ML-r2SCAN with HSE06 band edges predicts that Cl on O's site in La3YO6 [R-3] (in the growth that favours it most) (remark: further charges may be stable) has a formation energy for E_F in the middle of the band gap of -0.25 eV.
an ML model of the study of a defect (r2SCAN, against HSE06's band edges, with one trapped carrier's self-interaction removed) predicts that a Be-for-Al substitution in ordered In₀.₂₅Al₀.₇₅As [P-43m] (remark: further charges may be stable) has a defect formation energy (DFE) with E_F at the center of the band gap, under defect-favoring growth conditions of 0.04 eV.
ML-r2SCAN with HSE06 band edges gives Li on Ca's site in Ca3ZrSi2O9 [P21/c] (in the growth that favours it most) (remark: further charges may be stable) a formation energy for E_F in the middle of the band gap of 0.13 eV.
ML-r2SCAN+rVV10 with HSE06 band edges predicts that a Ba self-interstitial in Ba₃In₂P₄ [C2/c] (in the growth limit that most favours this defect) (remark: further charges may be stable) has a formation energy for E_F in the middle of the band gap of 2.67 eV.
ML-r2SCAN+rVV10 with HSE06 band edges gives an As-for-Se substitution in BaAg₂GeSe₄ [I222] (in the growth limit that most favours this defect) (remark: further charges may be stable) a formation energy for E_F in the middle of the band gap of 0.55 eV.
ML-r2SCAN+rVV10 with HSE06 band edges gives antisite Cd on the Mg sublattice in ordered Mg₀.₂₅Hg₀.₅Cd₀.₂₅Te [I-42m] (in the growth limit that most favours this defect) (remark: further charges may be stable) a formation energy for E_F in the middle of the band gap of -0.05 eV.
an ML model of the study of a defect (r2SCAN+rVV10, against HSE06's band edges) predicts that the H interstitial in ZnSc₂Se₄ [Pnma] (remark: further charges may be stable) has a defect formation energy (DFE) with E_F at the center of the band gap, under defect-favoring growth conditions of 1.75 eV.
an ML model of the study of a defect (r2SCAN, against HSE06's band edges, with one trapped carrier's self-interaction removed) gives Ta on V's site in Zn4V2O9 [P21] (remark: further charges may be stable) a defect formation energy (DFE) with E_F at the center of the band gap, under defect-favoring growth conditions of 0.71 eV.